# Properties predicted by machine learning for materials that may not exist (not calculations)

interface between ZrMo2 and GaN (10-10) / ML-r2SCAN with HSE06 band edges (remark: this method failed a lab check) / electron Schottky barrier 0.78 eV
TiPdGe on AlN(10-10) / ML-r2SCAN with HSE06 band edges (remark: this method failed a lab check) / electron Schottky barrier 2.57 eV
interface between Sc5Si3 and ZnO (0001) / ML-r2SCAN with HSE06 band edges (remark: this method failed a lab check) / electron Schottky barrier -0.51 eV
interface between Hf5Si3 and H-terminated diamond (001) / ML-r2SCAN with HSE06 band edges (remark: this method failed a lab check) / electron Schottky barrier 4.82 eV
interface between Co and 4H-SiC (000-1) / ML-r2SCAN with HSE06 band edges (remark: this method failed a lab check) / electron Schottky barrier 1.35 eV
interface between Rh2P and β-Ga2O3 (001) / ML-r2SCAN with HSE06 band edges (remark: this method failed a lab check) / electron Schottky barrier 1.00 eV
interface between MoNi3 and InGaP2 (110) / ML-r2SCAN with HSE06 band edges (remark: this method failed a lab check) / electron Schottky barrier 0.81 eV
interface between YNi and BeTe (001) / ML-r2SCAN with HSE06 band edges (remark: this method failed a lab check) / electron Schottky barrier 1.24 eV
Mo2B on Si(111) / ML-r2SCAN with HSE06 band edges (remark: this method failed a lab check) / electron Schottky barrier 0.50 eV
interface between Ta5B6 and AlN (000-1) / ML-r2SCAN with HSE06 band edges (remark: this method failed a lab check) / electron Schottky barrier 2.20 eV
interface between NiAs and 6H-SiC (000-1) / ML-r2SCAN with HSE06 band edges (remark: this method failed a lab check) / electron Schottky barrier 1.19 eV
ScIn3 on ZnS(001) / ML-r2SCAN with HSE06 band edges (remark: this method failed a lab check) / electron Schottky barrier 0.83 eV
interface between IrGe and AlN (10-10) / ML-r2SCAN with HSE06 band edges (remark: this method failed a lab check) / electron Schottky barrier 2.88 eV
interface between Pt3Si and F-terminated diamond (110) / ML-r2SCAN with HSE06 band edges (remark: this method failed a lab check) / electron Schottky barrier 1.26 eV
ScIn3 on CdZnTe2(110) / ML-r2SCAN with HSE06 band edges (remark: this method failed a lab check) / electron Schottky barrier 0.41 eV
interface between MnSi and O-terminated diamond (001) / ML-r2SCAN with HSE06 band edges (remark: this method failed a lab check) / electron Schottky barrier 3.03 eV
interface between Cr and Ge (111) / ML-r2SCAN with HSE06 band edges (remark: this method failed a lab check) / electron Schottky barrier 0.55 eV
interface between Pd2B and BP (110) / ML-r2SCAN with HSE06 band edges (remark: this method failed a lab check) / electron Schottky barrier 1.27 eV
interface between VIr and N-terminated diamond (110) / ML-r2SCAN with HSE06 band edges (remark: this method failed a lab check) / electron Schottky barrier 2.60 eV
interface between Fe3Si and SiGe (001) / ML-r2SCAN with HSE06 band edges (remark: this method failed a lab check) / electron Schottky barrier 0.65 eV
ZrB2 on Si(110) / ML-r2SCAN with HSE06 band edges (remark: this method failed a lab check) / electron Schottky barrier 0.43 eV
interface between NbIr and O-terminated diamond (111) / ML-r2SCAN with HSE06 band edges (remark: this method failed a lab check) / electron Schottky barrier 3.78 eV
interface between Ta2B and diamond (110) / ML-r2SCAN with HSE06 band edges (remark: this method failed a lab check) / electron Schottky barrier 4.30 eV
interface between ZrCr2 and ZnO (0001) / ML-r2SCAN with HSE06 band edges (remark: this method failed a lab check) / electron Schottky barrier -0.55 eV